Estimated by a model fitted to DFT

monoclinic HfO2 in P21/c, nearest-neighbor pair of Sn at a Hf site and Lu replacing a Hf atom / ML-estimated HSE06 / pair binding energy (Lu_Hf(0) + Sn_Hf(0) → Lu_Hf–Sn_Hf(0)) 0.15 eV
4H-SiC, Be_Si-N_Si complex / ML-HSE06 / binding energy (positive if they attract) (Be_Si(-1) + N_Si(+1) → Be_Si–N_Si(0)) 0.97 eV